Estimated by a model fitted to DFT

| formula | system | method | remark | ε(-1/-2) − E_V [eV] |
|---|---|---|---|---|
| zinc-blende GaAs | complex of one Cu atom in place of a host Ga atom and the P-on-As substitution at nearest-neighbour separation | surrogate HSE06 | shallow levels aren't counted | 0.58 |